Surrogate-model predictions

## Hf(0001) on IrO2(110) (rutile structure)
ML-estimated r2SCAN+rVV10 results
remark: this method has passed no lab check, and failed one on pairs that react
work of separation: 5.67 J/m²